Values estimated by a neural network for possibly hypothetical materials (not simulated directly).

Calculations on RbCaNb2O6F (Immm) (at 300 K) with ML-r2SCAN yield an isotopically pure lattice thermal conductivity of 2.96 W/(m K). With ML-RPBE, we obtain for the N4GaC3(10-10) surface (P63/mmc, no. 194) an adsorption energy of COOH by RPBE of -0.03 eV.